Surrogate-model predictions for known or invented materials.

a-Si0.23Sb0.13Se0.64 | ML-r²SCAN+D3 (remark: a learned potential made the glass) | estimated electronic band gap ignoring tail states: 2.08 eV
a-SiLaOxNy (Si:La = 63:37, O:N = 71:29) | ML-r2SCAN meta-GGA (remark: a learned potential made the glass) | estimated Eg (with band tails): 3.35 eV
amorphous Se65Al25Mg10 oxide | ML-HSE06 hybrid DFT (remark: a learned potential made the glass) | estimated Eg (with band tails): 4.56 eV
amorphous Te36In20Sb4Se40 | ML-HSE06 hybrid DFT (remark: a learned potential made the glass) | estimated electronic band gap ignoring tail states: 1.55 eV
a-Si0.54Nb0.28Mg0.18O1.96 | ML-r2SCAN meta-GGA (remark: a learned potential made the glass) | estimated Eg (with band tails): 3.40 eV
amorphous Te77Ti14Mg9 oxynitride with 29% N | ML-r2SCAN meta-GGA (remark: a learned potential made the glass) | estimated Eg (with band tails): 1.83 eV
amorphous Si59Al41 oxynitride with 10% N | ML-HSE06 hybrid DFT (remark: a learned potential made the glass) | estimated Eg (with band tails): 4.96 eV
a-SiLaYOxNy (Si:La:Y = 61:26:13, O:N = 73:27) | ML-r2SCAN meta-GGA (remark: a learned potential made the glass) | estimated Eg (with band tails): 3.45 eV
a-Ga0.9Ta0.1O1.6 | ML-r2SCAN meta-GGA (remark: a learned potential made the glass) | estimated Eg (with band tails): 3.34 eV
a-Si0.54Ta0.46O2.23 | ML-HSE06 hybrid DFT (remark: a learned potential made the glass) | estimated Eg (with band tails): 5.12 eV
amorphous Sc49Al28As23 oxide | ML-r2SCAN meta-GGA (remark: a learned potential made the glass) | estimated Eg (with band tails): 3.85 eV
a-SiAlLaOxNy (Si:Al:La = 76:14:10, O:N = 61:39) | ML-HSE06 hybrid DFT (remark: a learned potential made the glass) | estimated Eg (with band tails): 4.40 eV
a-As0.28Sb0.12Te0.36Se0.24 | ML-r²SCAN+D3 (remark: a learned potential made the glass) | estimated electronic band gap ignoring tail states: 1.18 eV
amorphous Ta38As37Y25 oxynitride with 20% N | ML-HSE06 hybrid DFT (remark: a learned potential made the glass) | estimated Eg (with band tails): 3.74 eV
a-SiMgOxNy (Si:Mg = 56:44, O:N = 71:29) | ML-HSE06 hybrid DFT (remark: a learned potential made the glass) | estimated Eg (with band tails): 4.26 eV
a-AlSiOxNy (Al:Si = 57:43, O:N = 89:11) | ML-HSE06 hybrid DFT (remark: a learned potential made the glass) | estimated Eg (with band tails): 4.75 eV
amorphous Si41La40Sc19 oxynitride with 31% N | ML-r2SCAN meta-GGA (remark: a learned potential made the glass) | estimated Eg (with band tails): 3.10 eV
a-Te0.73Se0.27 | ML-HSE06 hybrid DFT (remark: a learned potential made the glass) | estimated electronic band gap ignoring tail states: 1.20 eV
a-Sb0.18Te0.49Se0.33 | ML-HSE06 hybrid DFT (remark: a learned potential made the glass) | estimated electronic band gap ignoring tail states: 1.23 eV
amorphous Pd76Si24 oxynitride with 40% N | ML-r2SCAN meta-GGA (remark: a learned potential made the glass) | estimated Eg (with band tails): 1.84 eV
amorphous Si73Ta15Y12 oxynitride with 39% N | ML-r2SCAN meta-GGA (remark: a learned potential made the glass) | estimated Eg (with band tails): 2.64 eV
a-SiTiYOxNy (Si:Ti:Y = 46:46:8, O:N = 91:9) | ML-HSE06 hybrid DFT (remark: a learned potential made the glass) | estimated Eg (with band tails): 3.67 eV
a-SiTaOxNy (Si:Ta = 94:6, O:N = 91:9) | ML-r2SCAN meta-GGA (remark: a learned potential made the glass) | estimated Eg (with band tails): 3.37 eV
amorphous Ge22As16Te46Se16 | ML-r²SCAN+D3 (remark: a learned potential made the glass) | estimated electronic band gap ignoring tail states: 1.09 eV
a-GeAlTiOxNy (Ge:Al:Ti = 47:44:9, O:N = 79:21) | ML-HSE06 hybrid DFT (remark: a learned potential made the glass) | estimated Eg (with band tails): 3.68 eV
a-Al0.79Si0.17Y0.04O1.585 | ML-HSE06 hybrid DFT (remark: a learned potential made the glass) | estimated Eg (with band tails): 5.40 eV
amorphous Ge31Si13Sb38Te18 | ML-r²SCAN+D3 (remark: a learned potential made the glass) | estimated electronic band gap ignoring tail states: 1.04 eV
amorphous Al41Ge40Y19 oxide | ML-HSE06 hybrid DFT (remark: a learned potential made the glass) | estimated Eg (with band tails): 4.95 eV
amorphous Mg39Al30Si27Y4 oxide | ML-HSE06 hybrid DFT (remark: a learned potential made the glass) | estimated Eg (with band tails): 5.24 eV
a-Ge0.24Si0.14Te0.28Se0.34 | ML-r²SCAN+D3 (remark: a learned potential made the glass) | estimated electronic band gap ignoring tail states: 1.36 eV
a-As0.22Te0.43Se0.35 | ML-r²SCAN+D3 (remark: a learned potential made the glass) | estimated electronic band gap ignoring tail states: 1.15 eV
a-Si0.73Mg0.27O1.73 | ML-r2SCAN meta-GGA (remark: a learned potential made the glass) | estimated Eg (with band tails): 4.43 eV